Machine-learning estimates.

Within ML-r2SCAN+rVV10 with HSE06 band edges, CuZn(110) on SrHfO3(001) (orthorhombic perovskite structure) is found to have a Schottky barrier Φn of 2.17 eV.
Within ML-r2SCAN+rVV10 with HSE06 band edges, Sb2O3(100) with an In(101) overlayer is found to have a Schottky barrier Φn of 0.96 eV.
LiAlO2(100) with a Hf(0001) overlayer was studied in ML-r2SCAN+rVV10 with HSE06 band edges, where its Schottky barrier Φn equals 1.78 eV.
Li2O(110) with a CuAu(101) overlayer was studied in ML-r2SCAN+rVV10 with HSE06 band edges, where its Schottky barrier Φn equals 3.96 eV.
SnO2(101) with a Nb(110) overlayer was studied in ML-r2SCAN+rVV10 with HSE06 band edges, where its Schottky barrier Φn equals -0.33 eV.
Within ML-r2SCAN+rVV10 with HSE06 band edges, SnO2-terminated BaSnO3(001) with a Pb(001) overlayer is found to have a Schottky barrier Φn of -0.16 eV.
CuZn(110) on LiGaO2(100) (β-NaFeO2 structure) was studied in ML-r2SCAN+rVV10 with HSE06 band edges, where its Schottky barrier Φn equals 1.79 eV.
MgGa2O4(001) with a CuPd(110) overlayer was studied in ML-r2SCAN+rVV10 with HSE06 band edges, where its Schottky barrier Φn equals 1.87 eV.
CaTiO3(001) with a Ni(001) overlayer was studied in ML-r2SCAN+rVV10 with HSE06 band edges, where its Schottky barrier Φn equals 0.29 eV.
ZnWO4(010) with a Pt3Sn(111) overlayer was studied in ML-r2SCAN+rVV10 with HSE06 band edges, where its Schottky barrier Φn equals 0.99 eV.
Within ML-r2SCAN+rVV10 with HSE06 band edges, WO3(−101) with an Os(0001) overlayer is found to have a Schottky barrier Φn of 0.07 eV.
Al2SiO5(001) with a Cd(0001) overlayer was studied in ML-r2SCAN+rVV10 with HSE06 band edges, where its Schottky barrier Φn equals 3.21 eV.
WO3(001) with a Sb(0001) overlayer was studied in ML-r2SCAN+rVV10 with HSE06 band edges, where its Schottky barrier Φn equals 0.36 eV.
Within ML-r2SCAN+rVV10 with HSE06 band edges, MgWO4(−111) with an Ir(111) overlayer is found to have a Schottky barrier Φn of 1.30 eV.
YTaO4(010) with a Sb(0001) overlayer was studied in ML-r2SCAN+rVV10 with HSE06 band edges, where its Schottky barrier Φn equals 1.52 eV.
Within ML-r2SCAN+rVV10 with HSE06 band edges, In(101) on CaWO4(112) (scheelite structure) is found to have a Schottky barrier Φn of 1.05 eV.
Within ML-r2SCAN+rVV10 with HSE06 band edges, NaCl(110) with a Ni(001) overlayer is found to have a Schottky barrier Φn of 2.27 eV.
Within ML-r2SCAN+rVV10 with HSE06 band edges, CaO(001) with an Au(111) overlayer is found to have a Schottky barrier Φn of 3.63 eV.
Within ML-r2SCAN+rVV10 with HSE06 band edges, LaPO4(010) with a Tl(0001) overlayer is found to have a Schottky barrier Φn of 3.06 eV.
Within ML-r2SCAN+rVV10 with HSE06 band edges, Al(111) on Ta3N5(110) (pseudobrookite structure) is found to have a Schottky barrier Φn of 0.25 eV.
TiAl(101) on Ga2O3(100) (β-gallia structure) was studied in ML-r2SCAN+rVV10 with HSE06 band edges, where its Schottky barrier Φn equals 0.09 eV.
Within ML-r2SCAN+rVV10 with HSE06 band edges, Ta3N5(011) with an Ir(111) overlayer is found to have a Schottky barrier Φn of 0.51 eV.
LaOBr(001) with a Pb(111) overlayer was studied in ML-r2SCAN+rVV10 with HSE06 band edges, where its Schottky barrier Φn equals 1.25 eV.
Within ML-r2SCAN+rVV10 with HSE06 band edges, Sn-terminated CaSnO3(010) with a Sb(0001) overlayer is found to have a Schottky barrier Φn of 1.44 eV.